Estimated by a model fitted to DFT

Compound & Theory & Work of separation [J m⁻²] \\
\hline
P63/mmc Dy(0001) on P4/mmm MnIr(101) & ML-predicted r²SCAN+rVV10 & 3.62 \\
Pm-3n Mo3Ga(110) on Pm-3m NiAl(110) & ML-predicted r²SCAN+rVV10 & 4.29 \\